Rough figures, taken from calculations and perturbed at random

Crystal  Symmetry  Case  Theory  Remark  Result
4H-SiC  P63mc  O_C substitutional defect as a nearest neighbour of the Si-on-C substitution  approximate HSE06  -  location of ε(+2/0) above the valence band edge 1.68 eV
diamond cubic Si  Fd-3m  Bi_Si-V_Si complex  approximate HSE06  -  thermodynamic 0/-1 level above the valence band 0.55 eV
monoclinic ZrO2  -  Ga on the Zr sublattice next to Sr occupying one Zr site  approximate HSE06  the host may rearrange around Ga_Zr–Sr_Zr(-1)  -1/-3 charge-state transition energy above the VBM 1.83 eV
zinc-blende InP  -  nearest-neighbor pair of Zn on the In site and C on the P site  approximate HSE06  C_P–Zn_In(+3) has rearranged away from the named sites; C_P–Zn_In(+2) can rearrange into a lower defect; the host may rearrange around C_P–Zn_In(+2); at or just beyond a band edge in HSE06  transition level above valence band (+3/+2) 0.02 eV
HfO2  Pca21  Ta in place of one Hf atom beside a C atom occupying an O site  approximate HSE06  -  transition level above valence band (-1/-3) 5.4 eV
α-Al2O3  -  Ge on Al's site next to interstitial O  approximate HSE06  -  -1/-3 level relative to the VBM 5.98 eV
wurtzite AlN  -  zinc on the aluminum site next to the aluminum vacancy  approximate HSE06  Zn_Al–v_Al can rearrange into a lower defect  position of the 0/-1 level above the VBM 1.82 eV
hexagonal GaN  -  Fe in place of one Ga atom next to an extra, interstitial Ga atom  approximate HSE06  Fe_Ga–Ga_i(+3) has rearranged away from the named sites; Fe_Ga–Ga_i(+2) has rearranged away from the named sites  ε(+3/+2) − E_V 0.64 eV
diamond  -  substitutional Al on the C site adjacent to a single Si atom replacing C  approximate HSE06  -  0/-1 ionization level above the VBM 3.62 eV
cubic Y2O3  -  Zr_Y substitutional defect with Si at a site normally held by Y as its nearest neighbour  approximate HSE06  -  -1/-2 thermodynamic level (from VBM) 5.7 eV
bulk 2H-WSe2  -  H atom at an interstitial site beside a H atom at an interstitial site  approximate HSE06  -  transition level above valence band (+2/0) 0.13 eV
HfZrO4  Pc  complex of gallium in place of one hafnium atom and magnesium at a hafnium site, an ordered alloy  approximate HSE06  the host may rearrange around Ga_Hf–Mg_Hf(+1); the host may rearrange around Ga_Hf–Mg_Hf(0)  +1/0 level relative to the VBM 0.6 eV
h-BN  P63/mmc  vacant N site next to a H interstitial  approximate HSE06  -  transition level above valence band (0/-1) 5.35 eV
zircon (ZrSiO4)  -  P_Si-V_O pair  approximate HSE06  -  transition level above valence band (+3/+1) 2.57 eV
beta-Si3N4  -  nearest-neighbor pair of the silicon vacancy and a Hf_Si substitution  approximate HSE06  Hf_Si–v_Si(0) can rearrange into a lower defect; the host may rearrange around Hf_Si–v_Si(0); the host may rearrange around Hf_Si–v_Si(-1); Hf_Si–v_Si can rearrange into a lower defect  E(0/-1) − E_VBM 1.26 eV
α-quartz SiO2  -  Mg_Si-N_O pair  approximate HSE06  Mg_Si–N_O(-3) may not be converged; Mg_Si–N_O can rearrange into a lower defect  thermodynamic charge transition level (-2/-3) from the valence band 5.3 eV
crystalline InGaZnO4, with Ga and Zn ordered in rows  -  W occupying one In site directly beside the H_i defect  approximate HSE06  at or just beyond a band edge in HSE06  position of the +2/+1 level above the VBM 3.45 eV